Surrogate-model predictions

- monoclinic HfO2 (P21/c), Na_Hf-W_Hf complex: ML-estimated HSE06 pair binding energy (Na_Hf(-3) + W_Hf(+2) → Na_Hf–W_Hf(-1)) 1.79 eV